Estimates, from a fitted model

Columns: ML-estimated elastic constant C11 [gigapascals]; ML-estimated volume per atom [Å³]; ML-estimated bulk modulus B [gigapascals]; ML-estimated ΔH_f [eV/atom]
Sc$_{0.97}$Sn$_{0.03}$Zn$_2$ intermetallic = 159 17.24 90 -0.44
barium titanium oxide (Ba$_2$Ti$_7$O$_{16}$) = 224 12.18 135 -3.35
Ti$_{0.75}$V$_{0.25}$ intermetallic = 139 16.57 106 -0.01
Ru$_{0.99}$Ir$_{0.01}$ intermetallic = 560 13.60 325 -0.01
Al0.76Sb0.04Co6.32W0.88 = 278 11.59 208 -0.09
NaCsO$_4$Se = 50 18.15 26.6 -1.62
Eu3MgN2O9 = 165 12.10 100 -2.28
Mn23Si23Au54 = 161 15.95 127 -0.18